{"formula": "Ca₈As₅F", "sg": "I4̄2m, no. 121", "xc": "ML-r²SCAN+rVV10", "mean electron mass [electron masses]": 0.8}
{"formula": "TaV₂ deposited on AlGaAs₂(110)", "xc": "ML-r2SCAN", "interface energy [J/m²]": 0.5}
{"formula": "strontium zinc oxide SrZn₂O₃", "sg": "Immm, no. 71", "case": "aluminum-for-zinc substitution, growth conditions giving the lowest defect formation energy", "xc": "ML-r²SCAN with HSE06 band edges", "remark": "further charges may be stable", "formation energy with Fermi level in mid gap [eV]": -0.4}
{"formula": "barium yttrium protactinium oxide Ba₂YPaO₆", "sg": "C2/m, no. 12", "case": "(100) facet", "xc": "ML-r2SCAN", "surface energy [J/m²]": 1.1}